Rough figures, taken from calculations and perturbed at random

Calculations on interstitially diffusing F, q = -1 in HfO2 (monoclinic) with approximate HSE06 yield a migration energy (within the (1 0 0) plane) of 1.28 eV.